Estimates, from a fitted model

Each compound, then its ML-estimated band gap energy [eV]
YSiBO₅, 7.32
KFe2Br7, 2.13
KEuF3, 3.02
NaCeS2, 2.33
In₀.₂Ga₀.₈Sb, 0.54
CuInSe₀.₉S₁.₁, 1.22
orthorhombic Sn₀.₉₉Ge₀.₀₁S [Pnma, orthorhombic], 1.12
Lu0.32Nd0.68VO4, 3.54